These calculated values have been blurred a little, so none is exact.

Using approximate HSE06, we find that the association energy for neutral pair from neutral constituents (> 0 is attractive) for C on Al's site next to Ca on Al's site in α-Al2O3 (R-3c) is 4.99 eV.
Estimated association energy for neutral pair from neutral constituents (> 0 is attractive) for a P atom occupying a C lattice site next to the N interstitial in 4H-CSi (P6_3mc, #186) (remark: N_i can rearrange into a lower defect) (approximate HSE06): about 1.91 eV.
The association energy for neutral pair from neutral constituents (> 0 is attractive) obtained with approximate HSE06 for La on Al's site next to Si on Al's site in alpha-Al2O3 (R-3c) is 0.39 eV.
Going by approximate HSE06, the association energy for neutral pair from neutral constituents (> 0 is attractive) for a P atom occupying a Si lattice site next to a P atom occupying a Si lattice site in 3C-CSi should be -0.6 eV.
Applied to a C atom occupying an As lattice site next to a Si atom occupying a Ga lattice site in CuAu-I ordered As2GaIn (P-4m2, #115, long-range-ordered alloy) (remark: C_As–Si_Ga(0) can rearrange into a lower defect), approximate HSE06 gives the association energy for neutral pair from neutral constituents (> 0 is attractive) as 0.87 eV.
Turning to Li on Ga's site next to P on N's site in wurtzite GaN (P63mc) (remark: Li_Ga–P_N can rearrange into a lower defect), the approximate HSE06 association energy for neutral pair from neutral constituents (> 0 is attractive) amounts to about 1.52 eV.
For reference, the approximate HSE06 association energy for neutral pair from neutral constituents (> 0 is attractive) for a Be atom occupying a Ga lattice site next to a Se atom occupying an As lattice site in cubic AsGa is 1.54 eV.
What does approximate HSE06 give for the association energy for neutral pair from neutral constituents (> 0 is attractive) of a Mg atom occupying a Hf lattice site next to a Nb atom occupying a Hf lattice site in monoclinic HfO2? 2.36 eV.
Estimated association energy for neutral pair from neutral constituents (> 0 is attractive) for substitutional Ge next to the H interstitial in diamond (C) (remark: Ge_C–H_i(0) is lower with its parts further apart) (approximate HSE06): about -0.76 eV.
In approximate HSE06, the association energy for neutral pair from neutral constituents (> 0 is attractive) associated with a N atom occupying an O lattice site next to a Si atom occupying a Hf lattice site in polar orthorhombic HfO2 (Pca2_1, #29) is 0.54 eV.
System: a Sn atom occupying a Ga lattice site next to a vacant In site in GaInO4Zn (P2/m, #10, long-range-ordered alloy) (remark: Sn_Ga–v_In(0) can rearrange into a lower defect; Sn_Ga–v_In can rearrange into a lower defect; the host may rearrange around v_In(0)); functional: approximate HSE06; association energy for neutral pair from neutral constituents (> 0 is attractive): 1.50 eV.
Based on approximate HSE06, the association energy for neutral pair from neutral constituents (> 0 is attractive) for Hf on Al's site next to interstitial O in alpha-Al2O3 (R-3c) is estimated at 4.1 eV.
Checked the approximate HSE06 association energy for neutral pair from neutral constituents (> 0 is attractive) for substitutional C next to substitutional N in diamond-cubic Ge (Fd-3m, #227) and got 0.83 eV.
Applied to a Cd atom occupying a Ga lattice site next to a Si atom occupying a Ga lattice site in wurtzite GaN, approximate HSE06 gives the association energy for neutral pair from neutral constituents (> 0 is attractive) as about 3.4 eV.
Entry for a Cl atom occupying a S lattice site next to a Ti atom occupying a Mo lattice site in 2H-MoS2: approximate HSE06 association energy for neutral pair from neutral constituents (> 0 is attractive) = 1.77 eV.
The value we adopt for the approximate HSE06 association energy for neutral pair from neutral constituents (> 0 is attractive) of a N atom occupying a P lattice site next to a vacant P site in zincblende InP (F-43m, #216) is 0.37 eV.
